Q: What does ML-r2SCAN give for AlGaN2(10-10) covered by HfSi?
A: The interface energy is 1.02 J/m².

Q: What does ML-r2SCAN+rVV10 give for CaHfO in P4/nmm?
A: The bulk modulus is 96 GPa.

Q: What does ML-r2SCAN+rVV10 give for bilayer In2Se5 (remark: this method failed a lab check)?
A: The work of separation is 0.317 J/m².

Q: What does ML-r2SCAN give for the Ge5Au6Zr (001) surface in P2/m?
A: The work function is 4.72 eV.

Q: What does ML-r2SCAN give for a largely disordered Ca3Pt gate on amorphous ZrO2 (remark: a learned potential made the glass)?
A: The unrelaxed work of separation is 3.54 J/m².

Q: What does ML-r2SCAN give for a dilute Ni dopant in body-centered cubic Al?
A: The heat of solution from its element is -1.02 eV.

Q: What does ML-HSE06 give for BaSrAsBr in R3m?
A: The estimated band gap is 1.90 eV.

Task: estimate the ML-r2SCAN with hybrid band edges result for amorphous Ta2O5/MoTe2 monolayer (remark: a learned potential made the glass; this method failed a lab check).
Answer: electron barrier 0.46 eV

Q: What does ML-r2SCAN give for Li5BiO in P1 (remark: without LO-TO splitting)?
A: The top optical phonon is 586 cm-1.

Q: What does ML-r2SCAN+rVV10 give for the BaAg3Zn2 (041) surface in Cmcm?
A: The surface energy is 0.93 J/m2.

Task: estimate the ML-r2SCAN with hybrid band edges result for amorphous La0.9Y0.1O1.5/GaN (remark: a learned potential made the glass; this method failed a lab check).
Answer: electron barrier 1.67 eV

Task: estimate the ML-r2SCAN+rVV10 result for HgPSeS2 in P-1.
Answer: hole mass 1.04 m_e

Q: What does ML-r2SCAN+rVV10 with HSE06 band edges give for Bi(0001) on rock salt-type NaF(001)?
A: The electron barrier is 4.43 eV.

Q: What does an ML model of the study of a defect (r2SCAN+rVV10, against HSE06's band edges) give for the point defect C_i in Mg2CdSeS2 in Cmc21 (remark: further charges may be stable)?
A: The defect's formation energy in mid-gap, under the growth that favours it is 4.99 eV.

Task: estimate the ML-r2SCAN result for InGaP2(110) covered by Fe3Sn.
Answer: interface energy 1.68 J/m²

Task: estimate the ML model of a dielectric-dependent hybrid + spin-orbit coupling result for LaYO3/KTa0.25Nb0.75O3 on CaSnO3(001) (remark: this method failed a lab check).
Answer: electron barrier from the first layer into the second -3.78 eV